Estimated by a model fitted to DFT

surrogate r2SCAN+rVV10 gives Fm$\bar{3}$m rubidium selenide (111) with a P$\bar{3}$m1 SrZn$_2$As$_2$(0001) overlayer an ideal work of separation of 0.38 J/m².